La₃Ir₉Zn₂ [No. 71] | ML-r²SCAN | resistivity times mean free path along worst axis 36.2 ×10⁻¹⁶ Ω m²
V₅Dy₄Rh [No. 1] | ML-r²SCAN | resistivity times mean free path along worst axis 55 ×10⁻¹⁶ Ω m²
Ba₂CuNb₃ [No. 25] | ML-r²SCAN | resistivity times mean free path along worst axis 68 ×10⁻¹⁶ Ω m²
V4InSnN2 [P-6m2] | ML-r²SCAN | resistivity times mean free path along worst axis 61 ×10⁻¹⁶ Ω m²
ordered Sr₀.₇₅Ca₀.₂₅Rh₂ [No. 160] | ML-r²SCAN | resistivity times mean free path along worst axis 13.0 ×10⁻¹⁶ Ω m²
Y₂TiSiB₁₀Ru₃ [No. 149] | ML-r²SCAN | resistivity times mean free path along worst axis 37.1 ×10⁻¹⁶ Ω m²
ordered Ti₀.₅Hf₂.₅Au₂ [No. 6] | ML-r²SCAN | resistivity times mean free path along worst axis 41.8 ×10⁻¹⁶ Ω m²
Hf₃InCo₄Au₂ [No. 166] | ML-r²SCAN | resistivity times mean free path along worst axis 40.6 ×10⁻¹⁶ Ω m²
Y2FePd4Sn3 [P-4m2] | ML-r²SCAN | resistivity times mean free path along worst axis 39.2 ×10⁻¹⁶ Ω m²
V₄CAs₂B [No. 152] | ML-r²SCAN | resistivity times mean free path along worst axis 23.0 ×10⁻¹⁶ Ω m²
Hf₄Ge₂Sb [No. 122] | ML-r²SCAN | resistivity times mean free path along worst axis 28.9 ×10⁻¹⁶ Ω m²
SV3O8 [Cm] | ML-r²SCAN | resistivity times mean free path along worst axis 508 ×10⁻¹⁶ Ω m²
Mg₂MnBeN [No. 38] | ML-r²SCAN | resistivity times mean free path along worst axis 85 ×10⁻¹⁶ Ω m²
ZnHfCu₄Al₂ [No. 123] | ML-r²SCAN | resistivity times mean free path along worst axis 15.1 ×10⁻¹⁶ Ω m²
Ba₃RhAs₂ [No. 62] | ML-r²SCAN | resistivity times mean free path along worst axis 351 ×10⁻¹⁶ Ω m²
V₃Ir₂C₃ [No. 10] | ML-r²SCAN | resistivity times mean free path along worst axis 21.7 ×10⁻¹⁶ Ω m²
BaGaCu₁₆Ge₁₄ [No. 119] | ML-r²SCAN | resistivity times mean free path along worst axis 24.7 ×10⁻¹⁶ Ω m²
Sc₃CuPt₃ [No. 12] | ML-r²SCAN | resistivity times mean free path along worst axis 26.0 ×10⁻¹⁶ Ω m²
Tb4Ni3CoO12 [P-1] | ML-r2SCAN+U | resistivity times mean free path along worst axis 86 ×10⁻¹⁶ Ω m²
YbMn₂Ir₂ [No. 139] | ML-r²SCAN | resistivity times mean free path along worst axis 24.6 ×10⁻¹⁶ Ω m²
In₈Au₂Sn [No. 12] | ML-r²SCAN | resistivity times mean free path along worst axis 15.1 ×10⁻¹⁶ Ω m²
AgCd2Se4 [P-42m] | ML-r2SCAN+rVV10 | resistivity times mean free path along worst axis 46.8 ×10⁻¹⁶ Ω m²
Bi₄Ag₅Ga₂ [No. 10] | ML-r²SCAN | resistivity times mean free path along worst axis 26.4 ×10⁻¹⁶ Ω m²
Y11Au4Al9 [Cmmm] | ML-r²SCAN | resistivity times mean free path along worst axis 59 ×10⁻¹⁶ Ω m²